These notes report only estimates from a machine-learned model of what the named methods would give, not calculations or measurements. Some random noise has been added.

The surrogate DFT (r2SCAN) segregation energy (final minus initial energy as the dopant leaves the semiconductor interior for the best interface site) for vanadium (bcc) on SiGe(110) with manganese at an interstitial site at the interface (remark: an idealized interface) is -3.36 eV.
The segregation energy (dopant energy at the best interface site minus that inside the semiconductor) obtained with surrogate DFT (r2SCAN) for arsenic on a host lattice site at the SiGe(110) face beneath a layer of gadolinium (remark: an idealized interface) is -0.7 eV.
If surrogate DFT (r2SCAN) is used for the Cl_i defect sitting between the hafnium film and the germanium(110) surface (remark: an idealized interface), the resulting segregation energy (best interface site versus semiconductor bulk, negative values favour pile-up) is -3.1 eV.
Surrogate DFT (r2SCAN) solute segregation energy (energy with the dopant at its preferred interface site less that with it in the semiconductor) for the tin-on-Si substitution at the interface of nickel germanide on silicon(110) (remark: an idealized interface): -0.57 eV.
The segregation energy (minimum dopant energy over interface sites minus its energy within the semiconductor) for carbon at a site normally held by Si sitting between the thallium film and the silicon(001) surface (remark: an idealized interface), according to surrogate DFT (r2SCAN), is about -0.2 eV.
In the case of the scandium (hcp)/silicon(001) heterointerface hosting an interstitial zinc atom (remark: an idealized interface), the interface segregation energy (lowest-energy interface site minus semiconductor bulk site) from surrogate DFT (r2SCAN) is -2.8 eV.
If you need the segregation energy (minimum dopant energy over interface sites minus its energy within the semiconductor) for interstitial oxygen where NbPtSi meets silicon(001) (remark: an idealized interface), surrogate DFT (r2SCAN) gives -0.6 eV.
For one oxygen atom in an interstitial position at the junction of Pt3Si (cementite type) and germanium(001) (remark: an idealized interface), surrogate DFT (r2SCAN) gives the dopant segregation energy (best interface site relative to the semiconductor interior, negative if the interface is preferred) as about -1.41 eV.
Estimated dopant segregation energy (best interface site relative to the semiconductor interior, negative if the interface is preferred) for interstitial scandium at the junction of Hf3Ge2 (U3Si2 type) and germanium(110) (remark: an idealized interface) (surrogate DFT (r2SCAN)): -2.9 eV.
Using surrogate DFT (r2SCAN), we find that the interfacial segregation energy for one tin atom in place of a host Ge atom placed at the silver-on-germanium(001) interface (remark: an idealized interface) is -0.38 eV.
Turning to an interface between zirconium monosilicide and germanium(001) containing the chlorine interstitial (remark: an idealized interface), the surrogate DFT (r2SCAN) interfacial segregation energy amounts to -3.03 eV.
The value we adopt for the surrogate DFT (r2SCAN) interface segregation energy of the B_i defect sitting between the Mo3Ge film and the SiGe(110) surface (remark: an idealized interface) is -3.8 eV.
Method: surrogate DFT (r2SCAN); property: segregation energy (best interface site versus semiconductor bulk, negative values favour pile-up); structure: a-TiO2 on silicon(001) with an interstitial aluminum atom at the interface (remark: an idealized interface; a learned potential made the glass); value: -3.6 eV.
Modelling phosphorus occupying one Si site placed at the a-Ca0.8Ge0.2O1.2-on-SiGe(001) interface (remark: an idealized interface; a learned potential made the glass) with surrogate DFT (r2SCAN), one finds that the segregation energy is about -0.35 eV.
Density functional theory with surrogate DFT (r2SCAN) puts the minimum segregation energy (interface minus semiconductor interior, at the most favourable site) for a-CaO on silicon(001) with interstitial carbon at the interface (remark: an idealized interface; a learned potential made the glass) at -1.34 eV.
At the surrogate DFT (r2SCAN) level, the interface segregation energy (lowest-energy interface site minus semiconductor bulk site) for one scandium atom in an interstitial position at an interface site in the TaRh3/silicon(110) stack (remark: an idealized interface) is -2.6 eV.
